Estimates, from a fitted model

For each compound: ML-estimated Debye temperature θ_D [K]; ML-estimated highest Γ-point phonon frequency [cm-1]; ML-estimated volume per atom [Å³]
La$_3$Fe$_{20}$Se$_6$ (Fm$\bar{3}$m), 298 292 15.57
Ni4Sn7.24Sb4.76 (Im-3), 252 208 22.2
LaAl2Ni2C, 417 575 15.26
Ir$_4$Pb$_{12}$O$_{13}$ (I$\bar{4}$3m), 174 590 18.13
S$_{0.94}$Se$_{0.06}$, 182 511 25.8
Sr2Al, 202 209 38.2
EuOs4P12, 466 515 15.58
AlMnFeCoNi, 411 353 12.36
CaB$_8$O$_2$, 1022 1182 8.62
LiYPd4, 289 319 16.47
Fe$_{0.24}$Ni$_{0.76}$, 461 292 11.14
Mg$_2$Be$_3$Cl$_{10}$, 247 653 22.7
BaCoSi$_3$, 401 378 18.44
W$_5$SiC$_2$, 392 691 12.42
Cr$_{0.95}$F$_3$Sc$_{0.05}$, 445 643 12.16
Ba$_{0.5}$Sr$_{0.5}$Sn$_3$, 185 154 29.8
Nb$_3$Sb$_2$, 267 262 20.1
MnAgO3, 300 679 11.54
NbZrTiRh, 277 266 17.55
CsP$_3$, 157 600 32.2
LuZnSn, 262 193 22.1
Nb$_5$TlS$_8$, 287 449 19.33
Fe1.3Rh0.7, 369 258 13.07
AgVO$_2$(SO$_3$), 316 1206 12.65